# Values estimated by a neural network

When the (131) surface of Hg2CdTe2S (space group Cmc21) is calculated with ML-r²SCAN, the work function Φ is 5.0 eV.

We ran ML-r²SCAN on La₃TiNb₁₈N₁₄ (space group Cmm2, No. 35) and found that its plasma energy ħω_p is 2.7 eV.